Predictions of a model fitted to DFT (not first-principles results).

compound & space group & theory & remark & result \\
\hline
Y$_4$RhSe$_3$ & I4/mmm & ML-DFT (r2SCAN) & - & energy of formation -1.72 eV per atom \\
glassy Fe$_{78}$Si$_{14}$Ta$_8$ & - & ML-DFT (r2SCAN) & a learned potential made the glass; the modulus is about 15% above a fully relaxed glass's & Young's modulus 155 GPa \\